Machine-learning estimates, not calculations

{"formula": "Fm-3m NaI(100) on Ia-3 AgSbF6(100)", "xc": "ML-predicted r2SCAN+rVV10", "work of separation [J m-2]": 0.62}
{"formula": "TaB2(0001)/Si3Ge(112) [diamond structure (110)]", "xc": "ML-predicted r2SCAN+rVV10", "remark": "this method failed a lab check: work of separation", "work of separation [J m-2]": 4.09}
{"formula": "In(101)/Ni3N(10-11)", "xc": "ML-predicted r2SCAN+rVV10", "work of separation [J m-2]": 3.25}
{"formula": "P6/mmm ScB2(10-11) on Pm-3m MgAu(110)", "xc": "ML-predicted r2SCAN+rVV10", "work of separation [J m-2]": 2.46}
{"formula": "Na(110)/KCl(001) (rock salt structure) stack", "xc": "ML-predicted r2SCAN+rVV10", "remark": "this method failed a lab check: a work of adhesion's change between two substrates", "work of separation [J m-2]": 0.17}
{"formula": "PdTe(0001)/ε-GaSe(0001)", "xc": "ML-predicted r2SCAN+rVV10", "remark": "this method failed a lab check: work of separation", "work of separation [J m-2]": 0.31}
{"formula": "CoAl(110)/Ti2N(110) (anti-rutile structure) stack", "xc": "ML-predicted r2SCAN+rVV10", "remark": "this method has passed no lab check, and failed one on pairs that react", "work of separation [J m-2]": 3.2}
{"formula": "TiW(110) [bcc (110)]/Cu(100)", "xc": "ML-predicted r2SCAN+rVV10", "work of separation [J m-2]": 4.23}